Rb2Cu2HfTe4 (space group No. 132)
functional: ML-r2SCAN and r2SCAN+rVV10
birefringence δ: 0.235

sodium niobate (space group No. 148)
functional: ML-HSE06
birefringence δ: 0.349

BaBi2Al4O10 (space group No. 14)
functional: ML-HSE06
birefringence δ: 0.051

TiInGaSiO7 (space group R-3m)
functional: ML-r2SCAN
birefringence δ: 0.123

Ra4Mg4NiGe3O15 (space group No. 2)
functional: ML-HSE06
birefringence δ: 0.035

NaNbSe5 (space group No. 2)
functional: ML-r2SCANh, of the electrons alone, at long wavelengths
birefringence δ: 0.860

Cu4Si5S17 (space group P-1)
functional: ML-r2SCAN
birefringence δ: 0.413

Gd2LaNbO7 (space group No. 74)
functional: ML-HSE06, on the structure from r2SCAN, of the electrons alone, at long wavelengths
birefringence δ: 0.032

Y4Ta12O35S (space group No. 6)
functional: ML-r2SCAN
birefringence δ: 0.109

ordered LiSi0.25Sn1.75N3 (space group No. 36)
functional: ML-r2SCAN
birefringence δ: 0.059

CaSO4 (space group Pnma)
functional: ML-HSE06
birefringence δ: 0.025

tin selenohypodiphosphate (space group No. 7)
functional: ML-r2SCAN and r2SCAN+rVV10
birefringence δ: 0.152